Estimates, from a fitted model

Columns: ML-estimated static permittivity; ML-estimated thermal conductivity [W/m·K]; ML-estimated E_g [eV]; ML-estimated compression modulus [GPa]; ML-estimated polycrystalline Young's modulus [GPa]
Co₂GeI₁₀ | 6.2 0.63 1.84 11.8 17.0
GaCoO3 | 13 9.2 2.10 221 268
NiBa₂Ge₂O₇ | 9 2.62 4.14 89 95
Sr0.52Ca0.48MnO3 (Pnma) | 37 2.43 1.47 170 235
Na₅PO₄Te | 7.8 1.54 3.62 37.1 45.9
Bi₂CuNb₂H₆Se₁₂ | 19 0.80 1.13 28.2 32.1
Mg₁.₈Fe₀.₂₁₃₄B₀.₀₀₆₆SiO₄ | 7.3 4.46 4.52 145 190
SnLi₂H₆O₆ | 9 2.33 5.32 45.8 68
RbBrOSn | 10 0.98 2.71 17.8 24.2
potassium calcium vanadium oxide K₂CaV₄O₁₂ (P4/nbm) | 8 1.81 2.89 39.4 55
Nd₂GeP₂H₆O₁₃ | 9 1.39 6.08 75 91
CuTi₂DyClO₆ | 15 2.30 2.12 94 118
RbAsO3 | 6.6 2.18 4.91 28.2 37.4
palladium bromide PdBr | 10 8.1 1.26 32.1 30.9
lithium phosphide LiP₃ | 9 8.9 1.84 31.6 49.3
Ba2Ce0.018DyNb0.2O6.04Ta0.8 | 36 2.60 4.04 151 207